ML-r²SCAN+U predicts that LaSmV2F12 (#12) (remark: 4f levels left out) has a predicted energy band gap of 1.80 eV.